compound  symmetry  theory  distance to the next valence band [eV]
Ca$_{8}$AuSb$_{5}$  I$\bar{4}$, No. 82  ML-r2SCAN+rVV10  0.002